Na2NiSeS (Cmc2_1, no. 36); ML-HSE; optical dielectric constant: 5.23
Hf(GeN2)2 (Pbcn, no. 60); ML-r²SCAN; r2SCAN-calculated ε_inf: 6.18
Ca3Mg4Be5P8 (P-3m1, no. 164); ML-HSE; optical dielectric constant: 7.90
CaYInF8 (P1, no. 1); ML-HSE; optical dielectric constant: 2.12
Nd2Zr2O5S2 (I4/mmm); ML-r²SCAN; optical dielectric constant: 5.02
CaTe2PbF12 (P6_3, no. 173); ML-r2SCAN+U and HSE06; optical dielectric constant: 2.45
Fr2GdCuH6 (Cm, no. 8); ML-r²SCAN; r2SCAN-calculated ε_inf: 4.07
Mg3Al2N4 (C2/c, no. 15); ML-HSE; optical dielectric constant: 4.38